All results below come from a machine-learned surrogate that estimates what the named method would give; none is a calculation or measurement. Some random noise has been added.

Our ML-predicted HSE06 estimate of the total cluster binding energy for a vacant site bordered by three Sn in substitutional positions in diamond cubic Si (Fd-3m) (remark: all defects neutral) is about 2.72 eV.
The predicted segregation energy for carbon at a site normally held by Si where a-HfSiO4 meets Si(100) (remark: an idealized interface; a learned potential made the glass), using ML-predicted r²SCAN, is -0.2 eV.
Evaluating the pairing energy (neutral defects, > 0 is attractive) for a complex of a substitutional Nb impurity and the Ru interstitial in silicon-I with ML-predicted HSE06 gives 1.1 eV.
The ML-predicted r²SCAN result for the dopant segregation energy of substitutional nitrogen at the interface of Rh on Ge(110) (remark: an idealized interface) is -1.6 eV.
If you need the binding energy Eb (neutral defects, positive = bound) for the Zn-In pair (Zn_i–In_Sr) in tetragonal O3SrTi, ML-predicted HSE06 gives 3.11 eV.
What does ML-predicted r²SCAN give for the segregation energy (best interface site versus semiconductor bulk, negative values favour pile-up) of a single chlorine interstitial at an interface site in the ZrSi2/Ge(100) stack (remark: an idealized interface)? -2.8 eV.
Q: What is the ML-predicted r²SCAN work of adhesion (energy per area to part the interface into relaxed surfaces, leaving the impurity where the energy is lower) for a layer of Tl(0001) on a substrate of Mo2C(110) (ζ-Fe2N structure) with carbon at 5.9 atoms per nm² sandwiched between them (remark: not checked against measurements)? A: 1.01 J m⁻².
The ML-predicted r²SCAN dopant segregation energy (best interface site relative to the semiconductor interior, negative if the interface is preferred) for one tungsten atom in an interstitial position at the interface that Si(110) forms with VSi2 (remark: an idealized interface) is about -3.5 eV.
What does ML-predicted r2SCAN+rVV10 give for the relaxed separation work of RuAl(110) on Hf-terminated SrHfO3(101) (orthorhombic perovskite structure) with 6.8e14 chlorine atoms per square centimetre between them (remark: this method failed a lab check: a work of adhesion's change between two substrates)? 0.4 J m⁻².
The ML-predicted r²SCAN functional places the work of adhesion (energy per area to part the interface into relaxed surfaces, leaving the impurity where the energy is lower) for a layer of In(101) on a substrate of TaN(10-10) (tungsten carbide structure) with nitrogen at an areal density of 6.5 nm^-2 sandwiched between them (remark: not checked against measurements) at about 0.7 J m⁻².
Turning to Bi_Ge-Ru_i in zinc blende SiGe (#216, an ordered alloy), the ML-predicted HSE06 binding energy Eb (isolated defects minus complex) for neutral defects amounts to 0.5 eV.
If ML-predicted r²SCAN is used for one lithium atom in an interstitial position at the junction of MoSi2 and Ge(110) (remark: an idealized interface), the resulting segregation energy (minimum dopant energy over interface sites minus its energy within the semiconductor) is -0.9 eV.
We report the ML-predicted HSE06 complex binding energy (neutral defects, energy released on pairing) for the Pd(Si)–Mo(Si) complex in 4H-SiC as 1.46 eV.
This section concerns the interface between Nb(110) and Mo2C(111) (ζ-Fe2N structure) containing a sheet density of 7.1e14 chlorine atoms per cm² (remark: this method has passed no lab check, and failed one on pairs that react), whose relaxed film-substrate work of separation in ML-predicted r2SCAN+rVV10 is 1.0 J m⁻².
When substitutional aluminum at the interface of a-CaO on Si(100) (remark: an idealized interface; a learned potential made the glass) is treated with ML-predicted r²SCAN, the segregation energy (energy change on moving the dopant from inside the semiconductor to its most stable interface site) is -1.0 eV.
